Estimates, from a fitted model

For each compound: ML-estimated fundamental gap [electron-volts]; ML-estimated incompressibility [GPa]; ML-estimated Debye temperature θ_D [K]; ML-estimated linear expansion coefficient [10⁻⁶/K]; ML-estimated enthalpy of formation [eV atom⁻¹]
Ba2HgSe0.05S4.95 2.36 36.4 195 15.3 -1.35
BaLi2Sn0.04Ge0.96S4 3.56 41.7 295 15.1 -1.46
Ag2TeSe3 1.21 28.3 144 17.8 -0.10
Cs2AgBi0.57Sb0.43Br6 2.15 23.1 138 25.7 -1.24
CrP3.96Ta0.04S8 1.64 18.1 238 18.4 -0.38
Zn1.2Sn0.8N2 (#186) 1.54 143 460 5.9 -0.15
GdBr3O6 3.38 38.0 218 25.8 -0.96
Cu2ZnSn0.7Si0.3S4 1.77 78 321 9.6 -0.61
P0.96Sn0.04RuSe 1.03 150 477 7.9 -0.57
Y0.92Lu0.08SeBO2 3.38 52 265 9.1 -2.71
Na2MnSi2Se6 2.35 26.9 197 16.6 -0.87
CdS0.8Te0.2 1.86 57 197 3.9 -0.71
MgCdTe2 (#160) 2.32 39.1 169 4.7 -0.76
Mn6S4H2O17 (#9) 5.42 58 394 12.6 -1.80
Sn0.32Ge0.68Se (#62) 1.03 35.1 204 14.2 -0.34
Na4ZnAs2 (#166) 1.39 24.5 243 27.3 -0.52